Learned estimates of DFT results for possibly hypothetical materials:

According to ML-r2SCAN+D4, Tb3GaC3 (space group P63/m) has a bulk modulus of 102 GPa.
At the ML-r2SCAN+rVV10 level, SrCa2Hg2Rh3Au2 (space group #164) shows a bulk modulus of 80 GPa.